Approximate values from a learned model for real and hypothetical materials

We ran ML-HSE on a-Al₀.₅₂Si₀.₄₈O₀.₉₂₅N₀.₅₄₃ (remark: a learned potential made the glass) and found that its estimated Eg including tail states is 4.32 eV.

When a-Ge₁₇As₄₂Te₂₅Se₁₆ is calculated with ML-r2SCAN+D3 (remark: a learned potential made the glass), the estimated gap without tail states is 1.20 eV.